Within ML-HSE06, on the structure from r²SCAN, Cu3Zn2O5 in P2, #3 is found to have a HSE06 electronic dielectric constant of 5.10.
Within ML-r2SCAN, Ca(H2TaO4)2 in Pccn, #56 is found to have a bulk modulus B0 of 66 GPa.
A Fe-on-In substitution (Fe(In)) in In2SiSe in I-42d, #122 was studied in ML-r²SCAN with HSE06 band edges (remark: further charges may be stable), where its (0/1-) charge transition level above the VBM equals 0.85 eV.
two-layer V2CS2 was studied in ML-r²SCAN+rVV10 (remark: this method failed a lab check), where its work of adhesion (Wad) equals 0.401 J/m².
Y5InAl2 in R-3m, #166 was studied in ML-r2SCAN, where its plasma energy equals 2.09 eV.
Within ML-r²SCAN and r²SCAN+rVV10, SrPb4Se2S2F14 in P-1, #2 is found to have a static εr of 16.5.
Ti(SeO3)2 in P2_1/c, #14 was studied in ML-r²SCANh (remark: without LO-TO splitting), where its highest-frequency Γ mode without LO–TO splitting equals 935 1/cm.
An Er-on-Ca substitution (Er(Ca)) in CaSc2TiO6 in R3, #146 (in the growth regime where the defect forms most readily) was studied in ML-r²SCAN with HSE06 band edges (remark: further charges may be stable), where its midgap formation energy equals -1.38 eV.
The (131) face of Cu5La in Cmmm, #65 was studied in ML-r2SCAN, where its r²SCAN ΔE_ads(H) equals -0.61 eV.
Within ML-HSE06+SOC, the In0.5625Al0.25Ga0.1875As/In0.4375Al0.3125Ga0.25As heterojunction grown on In0.8125Ga0.1875P(001) (remark: this method failed a lab check) is found to have a valence-band offset (In0.5625Al0.25Ga0.1875As minus In0.4375Al0.3125Ga0.25As) of 0.07 eV.
The (001) surface of Tl2Mn2CrS6 in C2/m was studied in ML-r2SCAN, where its specific surface energy equals 0.15 J/m².
Within ML-HSE06 on a learned potential's paths, O vacancy diffusion in Hf6TiSn2Se12O6 in R-3, #148 (ion charge: -2, path: the easiest) is found to have an Em of 1.58 eV.
The (221) face of magnesium nitride in Pn-3m, #224 was studied in ML-r2SCAN, where its valence band maximum below the vacuum level equals 3.49 eV.
Within ML-r2SCAN, FeCoSb2 in P-3m1 is found to have a G-modulus of 61 GPa.
Within ML-HSE06, a Ni-on-In substitution (Ni(In)) in strontium indium sulfide in Fddd, #70 (remark: further charges may be stable) is found to have a (1+/0) charge transition level above the VBM of 0.03 eV.
the Ru(Ti) alloy at 750 K was studied in ML-r2SCAN, where its Gibbs free energy of grain boundary segregation equals -0.28 eV.
Th2ZrO6 in P2_12_12_1, #19 was studied in ML-r²SCAN+U, where its bulk modulus B0 equals 169 GPa.
Within ML-DD-RSH-CAM with spin-orbit coupling, AgGaSiTe4 in I-4, #82 is found to have an estimated electronic band gap of 1.68 eV.
amorphous lanthanum silicon hafnium oxide (La0.59Si0.22Hf0.19O1.705) was studied in ML-r²SCAN+rVV10 (remark: a learned potential made the glass), where its density equals 6.15 g/cm^3.
The (110) face of InNb2Sn2 in I4/mmm, #139 was studied in ML-r2SCAN, where its r²SCAN ΔE_ads(Cl) equals -1.88 eV.
Within ML-r2SCAN, La2MgNi4Sb3 in P-4m2 is found to have a plasma energy of 3.27 eV.
amorphous SiO2/HfO2 with an oxide layer of 75% Y and 25% P was studied in ML-r2SCAN (remark: a learned potential made the glass; this method failed a lab check; the HfO2 is largely crystalline), where its gate threshold voltage shift equals -0.345 V.
A F-on-O substitution (F(O)) in Zn4As2S5O2 in Pmn2_1, #31 (in the growth regime where the defect forms most readily) was studied in ML-r²SCAN with HSE06 band edges (remark: further charges may be stable), where its midgap formation energy equals 0.92 eV.
Bi4AsS8 in P4/mmm was studied in ML-r²SCAN+rVV10, where its plasma energy equals 2.02 eV.